In place of calculations or measurements, all entries below give a machine-learned model's estimate of what the named method would yield. Some random noise has been added.

For the vacancy-dopant cluster As3NV in Si (Fd-3m), the cluster binding energy (isolated neutral vacancy and dopants minus the neutral cluster) at the ML-estimated HSE06 level of theory is about 7.57 eV.
Estimated defect-pair binding energy for Si containing a single H atom replacing Si and the Hf interstitial as nearest neighbours (remark: all defects neutral) (ML-estimated HSE06): 2.8 eV.
Modelling Ba substituting for Si adjacent to substitutional Be on the Ge site in SiGe with ML-estimated HSE06, one finds that the binding energy (cost of moving the two defects far apart, all species neutral) is 1.6 eV.
The neutral-pair binding energy (positive when the pair is more stable than its separate neutral parts) obtained with ML-estimated HSE06 for Ru on the Si sublattice with W occupying one Si site as its nearest neighbour in SiGe, ordered as zinc blende (the real alloy is random) is 0.7 eV.
The ML-estimated HSE06 prediction for the defect-pair binding energy of the nearest-neighbour configuration of interstitial B and Sc at an interstitial site in SiGe (remark: all defects neutral) is about 2.1 eV.
According to ML-estimated HSE06, the interstitial detachment energy (cost of moving the added interstitial far from the cluster, all species neutral) for interstitial N trapped by the Mg2V complex in germanium equals 4.0 eV.
Going by ML-estimated HSE06, the neutral complex binding energy for the first-neighbour pair formed by the Si monovacancy and one S atom in an interstitial position in SiGe, ordered as zinc blende (the real alloy is random) should be about 3.11 eV.
The value we adopt for the ML-estimated HSE06 binding energy (separated minus paired, all defects neutral) of Sr at a site normally held by Si as a nearest neighbour of the F_i defect in Si (Fd-3m) is 2.13 eV.
We consider the 1NN complex of Au substituting for Si with a single Ag atom replacing Ge in SiGe, ordered as zinc blende (the real alloy is random) (remark: all defects neutral), for which the ML-estimated HSE06 pair binding energy is 1.10 eV.
Modelling one Ru atom in place of a host Ge atom next to the In_Si substitutional defect in SiGe, ordered as zinc blende (the real alloy is random) (remark: all defects neutral) with ML-estimated HSE06, one finds that the pair binding energy is 0.0 eV.
